# A fitted model's guesses for real and hypothetical materials (not calculations)

[ML-r²SCAN] monoclinic O16 Tc1 Zn15 in Cm, no. 8, (010)-oriented surface: surface formation energy = 1.06 J m-2
[ML-r²SCAN] orthorhombic Cu2 Ni3 Rh1 Sr4 in Fdd2, no. 43: formation energy per atom = -0.04 eV per atom
[ML-r2SCAN+rVV10] I-42d CuAlSe2(101) on Fm-3m Rb2Se(111) (remark: this method failed a lab check): work of interfacial separation = 0.29 J m-2
[ML-r2SCAN+rVV10] orthorhombic Ag1 Cs1 O3 Te1 in Iba2, no. 45: shear modulus μ = 12.3 GPa
[ML-r²SCAN] A15 W, isolated Sr impurity: solution energy E_sol (elemental solute reference) = 6.52 eV
[ML-HSE06 with spin–orbit coupling] GaSb/Al₀.₃₁₂₅In₀.₆₈₇₅As heterojunction, coherently strained to (110)-oriented GaSb (remark: this method failed a lab check): conduction band offset ΔE_c (positive if lower in the first layer) = -0.68 eV
[ML-r²SCAN] orthorhombic Al1 Ga1 Pd4 Sc2 in Amm2, no. 38: bulk modulus = 133 GPa
[ML-r2SCAN+U+rVV10] monoclinic Ag1 Cl6 Mo1 Tl1 in P2₁, no. 4: electron effective mass = 3.5 m_e
[ML-r²SCAN] BP(110)/Lu₃Si₅ interface: areal energy density of the interface = 0.85 J m-2
[ML-r²SCAN] Pd30Zn4As in Amm2: bulk modulus = 176 GPa
[ML-r2SCAN+rVV10] Ce(001)/NiSi(210) (MnP structure) (remark: this method failed a lab check): work of separation (WoS) = 3.23 J m-2
[ML-r2SCAN+rVV10 with HSE06 band edges] Pb(001)/Sr-terminated SrZrO₃(101) (orthorhombic perovskite structure): Schottky barrier height for electrons = 2.13 eV